Surrogate-model predictions

ML-hybrid DFT (HSE06) run on rutile tin(IV) oxide [P42/mnm, no. 136], nearest-neighbor Mn_Sn–F_O pair (remark: shallow levels aren't counted) finished: transition level above valence band (+2/+1) = 0.58 eV
ML-hybrid DFT (HSE06) run on cubic scandium sesquioxide [Ia-3, no. 206], nearest-neighbor W_Sc–Cd_Sc pair (remark: shallow levels aren't counted) finished: transition level above valence band (0/-1) = 4.94 eV
ML-predicted hybrid DFT (HSE06) run on β-trisilicon tetranitride [P63/m, no. 176], nearest-neighbor Na_Si–In_Si pair (remark: shallow levels aren't counted) finished: transition level above valence band (-1/-2) = 1.45 eV
ML-predicted hybrid DFT (HSE06) run on wurtzite ZnO [P63mc], Y on Zn's site next to a vacancy of O (remark: shallow levels aren't counted) finished: transition level above valence band (+3/+1) = 1.13 eV
surrogate hybrid DFT (HSE06) run on α-quartz SiO2 [P3221], Ba on Si's site next to N on O's site (remark: shallow levels aren't counted) finished: transition level above valence band (-1/-2) = 5.12 eV
surrogate hybrid DFT (HSE06) run on wurtzite AlN [P63mc], Te on N's site next to interstitial K (remark: shallow levels aren't counted) finished: transition level above valence band (+2/0) = 4.61 eV
ML-predicted hybrid DFT (HSE06) run on bixbyite diindium trioxide [Ia-3, no. 206], nearest-neighbor Be_In–Ba_In pair (remark: shallow levels aren't counted) finished: transition level above valence band (-1/-2) = 1.84 eV
surrogate hybrid DFT (HSE06) run on hexagonal La2O3 [P-3m1], Fe on La's site next to Zr on La's site (remark: shallow levels aren't counted) finished: transition level above valence band (0/-2) = 4.6 eV
ML-predicted hybrid DFT (HSE06) run on 3C-SiC [F-43m], Ag on Si's site next to In on C's site (remark: shallow levels aren't counted) finished: transition level above valence band (0/-1) = 1.36 eV
ML-estimated hybrid DFT (HSE06) run on hafnium zirconate (HfZrO4) [Pc, no. 7], nearest-neighbor Si_Hf–Re_Hf pair, long-range-ordered alloy (remark: shallow levels aren't counted) finished: transition level above valence band (+3/+2) = 2.61 eV
estimated hybrid DFT (HSE06) run on α-gallium mononitride, nearest-neighbor Hf_Ga–Hf_Ga pair (remark: shallow levels aren't counted) finished: transition level above valence band (+2/+1) = 2.99 eV
estimated hybrid DFT (HSE06) run on zircon-type hafnium(IV) silicate, nearest-neighbor Ti_Hf–Na_Hf pair (remark: shallow levels aren't counted) finished: transition level above valence band (+1/0) = 0.43 eV
surrogate hybrid DFT (HSE06) run on ZB gallium monoarsenide, nearest-neighbor P_Ga–Al_Ga pair (remark: shallow levels aren't counted) finished: transition level above valence band (+2/+1) = 0.81 eV
estimated hybrid DFT (HSE06) run on ZB indium monophosphide, nearest-neighbor F_P–B_In pair (remark: shallow levels aren't counted) finished: transition level above valence band (+2/0) = 0.98 eV
ML-estimated hybrid DFT (HSE06) run on monoclinic HfO2 [P21/c], Sr on Hf's site next to interstitial Ni (remark: shallow levels aren't counted) finished: transition level above valence band (+1/0) = 1.46 eV
ML-estimated hybrid DFT (HSE06) run on diamond-cubic germanium [Fd-3m, no. 227], nearest-neighbor Pd_Ge–B_Ge pair (remark: shallow levels aren't counted) finished: transition level above valence band (0/-1) = 0.27 eV
estimated hybrid DFT (HSE06) run on diamond cubic elemental silicon, nearest-neighbor Pd_Si–Pd_Si pair (remark: shallow levels aren't counted) finished: transition level above valence band (+2/+1) = 0.05 eV
ML-estimated hybrid DFT (HSE06) run on rhombohedral perovskite lanthanum aluminium oxide, nearest-neighbor Ge_La–Ge_Al pair (remark: shallow levels aren't counted) finished: transition level above valence band (+2/0) = 3.41 eV
ML-hybrid DFT (HSE06) run on beta-Ga2O3 [C2/m], Fe on Ga's site next to Hf on Ga's site (remark: shallow levels aren't counted) finished: transition level above valence band (+1/0) = 3.24 eV
ML-predicted hybrid DFT (HSE06) run on theta-Al2O3 [C2/m], Ge on Al's site next to Si on Al's site (remark: shallow levels aren't counted) finished: transition level above valence band (+2/0) = 4.57 eV
surrogate hybrid DFT (HSE06) run on cubic diamond (carbon), nearest-neighbor Na_i–V_C pair (remark: shallow levels aren't counted) finished: transition level above valence band (-1/-2) = 5.25 eV
ML-estimated hybrid DFT (HSE06) run on cubic yttrium sesquioxide [Ia-3, no. 206], nearest-neighbor Cl_i–N_O pair (remark: shallow levels aren't counted) finished: transition level above valence band (+4/+3) = 1.03 eV
surrogate hybrid DFT (HSE06) run on c-boron nitride, nearest-neighbor Co_i–V_B pair (remark: shallow levels aren't counted) finished: transition level above valence band (0/-1) = 2.87 eV
surrogate hybrid DFT (HSE06) run on disilicon dinitride oxide (Si2N2O) [Cmc21, no. 36], nearest-neighbor Ga_Si–C_N pair (remark: shallow levels aren't counted) finished: transition level above valence band (+1/0) = 0.34 eV